Rough figures, taken from calculations and perturbed at random

{"compound": "cubic Y2O3", "space_group": "Ia-3", "system": "N on O's site next to interstitial H", "method": "approximate hybrid DFT (HSE06)", "binding energy Eb for neutral defects (energy cost of separating the pair) [eV]": 4.51}
{"compound": "monoclinic HfO2", "space_group": "P21/c", "system": "In on Hf's site next to interstitial H", "method": "approximate hybrid DFT (HSE06)", "binding energy Eb for Fermi level at the conduction band minimum (energy cost of separating the pair) [eV]": 0.13}
{"compound": "beta-Si3N4", "space_group": "P63/m", "system": "N vacancy", "method": "approximate hybrid DFT (HSE06)", "(+/0) CTL above the VBM [eV]": 2.43}
{"compound": "elemental silicon (Si)", "system": "complex of a N substitutional and a Zn substitutional", "method": "approximate hybrid DFT (HSE06)", "remark": "at or just beyond a band edge in HSE06", "(+/0) CTL above the VBM [eV]": -0.09}
{"compound": "zinc-blende GaAs", "space_group": "F-43m", "system": "As on Ga's site next to O on As's site", "method": "approximate hybrid DFT (HSE06)", "binding energy Eb for Fermi level in the middle of the gap (energy cost of separating the pair) [eV]": 2.16}
{"compound": "tungstenite (tungsten disulphide)", "space_group": "P6₃/mmc, hexagonal", "system": "complex of S-site Cl and W-site Re", "method": "approximate hybrid DFT (HSE06)", "remark": "the donor level of Re_W is probably too deep", "binding energy Eb for neutral defects (energy cost of separating the pair) [eV]": 0.73}
{"compound": "α-quartz GeO2", "space_group": "P3121", "system": "Hf on Ge's site next to interstitial H", "method": "approximate hybrid DFT (HSE06)", "binding energy Eb for neutral defects (energy cost of separating the pair) [eV]": -0.45}
{"compound": "zinc-blende SiGe", "space_group": "F-43m", "system": "C on Si's site next to interstitial H, an ordered alloy", "method": "approximate hybrid DFT (HSE06)", "remark": "C_Si–H_i can rearrange into a lower defect; C_Si(0) can rearrange into a lower defect", "binding energy Eb for neutral defects (energy cost of separating the pair) [eV]": 1.76}
{"compound": "ZnTe", "space_group": "F-43m", "system": "Hf migration by the interstitial mechanism, zinc-blende, charge +1, unpaired electrons: 3", "method": "approximate DFT (r2SCAN)", "remark": "The search reached its limit of time before it had tried every likely hop, so a lower path is likelier than usual; If the spin changes on the way, to 1 unpaired electrons, the barrier in r2SCAN could be as low as 0.99 eV", "ΔEm for 3D migration [eV]": 1.67}
{"compound": "MgO", "space_group": "Fm-3m", "system": "N on O's site next to a vacancy of O", "method": "approximate hybrid DFT (HSE06)", "(2+/+) CTL above the VBM [eV]": 1.29}
{"compound": "monoclinic gallia", "system": "complex of O-site C and O-site F", "method": "approximate hybrid DFT (HSE06)", "(+/-) CTL above the VBM [eV]": 2.96}
{"compound": "hafnium zirconate (HfZrO₄)", "space_group": "Pc, monoclinic", "system": "complex of O-site F and O-site N, compositionally ordered alloy", "method": "approximate hybrid DFT (HSE06)", "acceptor ionization energy (0/-) [eV]": 5.12}
{"compound": "indium(III) phosphide (InP)", "system": "Zr hopping between interstitial positions, 4+ charge state", "method": "approximate DFT (r2SCAN)", "ΔEm for 3D migration [eV]": 2.18}
{"compound": "indium gallium zinc oxide (InGaZnO₄)", "space_group": "P2/m, monoclinic", "system": "complex of Zn-site Al and the O vacancy, compositionally ordered alloy", "method": "approximate hybrid DFT (HSE06)", "(3+/+) CTL above the VBM [eV]": 2.2}
{"compound": "α-quartz SiO2", "space_group": "P3221", "system": "Sn on Si's site next to Zr on Si's site", "method": "approximate hybrid DFT (HSE06)", "remark": "the host may rearrange around Sn_Si–Zr_Si(-1)", "acceptor ionization energy (0/-) [eV]": 6.64}
{"compound": "monoclinic ZrO2", "space_group": "P21/c", "system": "Nb on Zr's site next to a vacancy of O", "method": "approximate hybrid DFT (HSE06)", "acceptor ionization energy (0/-) [eV]": 4.83}
{"compound": "gallium(III) nitride (GaN)", "system": "complex of N-site C and N-site S", "method": "approximate hybrid DFT (HSE06)", "binding energy Eb for C_N′ + S_N• → (C_N–S_N)× (energy cost of separating the pair) [eV]": 0.88}
{"compound": "elemental silver (Ag)", "system": "O hopping between interstitial positions", "method": "approximate DFT (r2SCAN)", "ΔEm for 3D migration [eV]": 0.44}
{"compound": "theta-aluminium oxide", "system": "complex of Al-site Hf and the Al vacancy", "method": "approximate hybrid DFT (HSE06)", "binding energy Eb for Hf_Al• + V_Al′′ → (Hf_Al–V_Al)′ (energy cost of separating the pair) [eV]": 0.58}
{"compound": "rhombohedral perovskite lanthanum aluminum oxide", "system": "complex of La-site Ca and the O vacancy", "method": "approximate hybrid DFT (HSE06)", "binding energy Eb for Ca_La′ + V_O× → (Ca_La–V_O)′ (energy cost of separating the pair) [eV]": -0.2}
{"compound": "bixbyite indium sesquioxide", "space_group": "Ia3̄, cubic", "system": "complex of O-site C and In-site Zr", "method": "approximate hybrid DFT (HSE06)", "remark": "at or just beyond a band edge in HSE06", "acceptor ionization energy (0/-) [eV]": 2.38}
{"compound": "bulk 2H-molybdenum(IV) sulfide", "space_group": "P6₃/mmc, hexagonal", "system": "Cr hopping between interstitial positions, 1+ charge state, unpaired electrons: 5", "method": "approximate DFT (r2SCAN)", "Em in the (0 0 1) plane [eV]": 0.76}
{"compound": "zinc-blende ZnSe", "space_group": "F-43m", "system": "interstitial H next to interstitial H", "method": "approximate hybrid DFT (HSE06)", "binding energy Eb for Hᵢ′ + Hᵢ• → (Hᵢ–Hᵢ)× (energy cost of separating the pair) [eV]": 2.72}
{"compound": "TiO2", "space_group": "P42/mnm", "system": "Ar migration by the interstitial mechanism, rutile, charge 0", "method": "approximate hybrid DFT (HSE06)", "remark": "In r2SCAN a form with the displaced host atom further from the guest, or the host further rearranged, lies up to 0.3 eV below the lowest compact form", "migration barrier along [0 0 1] [eV]": 0.88}
{"compound": "germanium (Ge)", "system": "complex of a P substitutional and a P substitutional", "method": "approximate hybrid DFT (HSE06)", "binding energy Eb for Fermi level at the conduction band minimum (energy cost of separating the pair) [eV]": 0.18}
{"compound": "aluminium nitride (AlN)", "system": "complex of Al-site Zn and interstitial H", "method": "approximate hybrid DFT (HSE06)", "binding energy Eb for Zn_Al′ + Hᵢ• → (Zn_Al–Hᵢ)× (energy cost of separating the pair) [eV]": 1.32}
{"compound": "La2O3", "space_group": "P-3m1", "system": "Si migration by the interstitial mechanism, hexagonal, charge +4", "method": "approximate DFT (r2SCAN)", "remark": "The lowest form's or the saddle's largest moves, in the smaller cell and then in HSE06, add up to over 0.8 Å, so HSE06's value is less sure", "Em in the (0 0 1) plane [eV]": 2.74}
{"compound": "hexagonal boron nitride", "system": "complex of B-site Si and the N vacancy", "method": "approximate hybrid DFT (HSE06)", "remark": "Si_B–v_N(0) has rearranged away from the named sites", "(0/-) CTL below the CBM [eV]": 1.85}
{"compound": "orthorhombic yttrium trifluoride", "space_group": "Pnma, orthorhombic", "system": "Ar hopping between interstitial positions, neutral charge state", "method": "approximate DFT (r2SCAN)", "remark": "In r2SCAN another form that isn't compact lies up to 0.2 eV below the one that the barrier counts from", "migration barrier along [0 1 0] [eV]": 0.41}
{"compound": "bulk 2H-tungsten(IV) selenide", "space_group": "P6₃/mmc, hexagonal", "system": "F hopping between interstitial positions, 1- charge state", "method": "approximate hybrid DFT (HSE06)", "remark": "r2SCAN's barrier changed by -0.10 eV from the smaller supercell to the larger, so it may not be converged in the cell's size", "Em in the (0 0 1) plane [eV]": 0.76}
{"compound": "α-stannous oxide", "system": "O vacancy", "method": "approximate hybrid DFT (HSE06)", "(2+/0) CTL above the VBM [eV]": 0.09}
{"compound": "zinc-blende GaP", "space_group": "F-43m", "system": "Zn on Ga's site next to Zn on Ga's site", "method": "approximate hybrid DFT (HSE06)", "binding energy Eb for Zn_Ga′ + Zn_Ga′ + 2 h⁺ → (Zn_Ga–Zn_Ga)× (energy cost of separating the pair) [eV]": -0.09}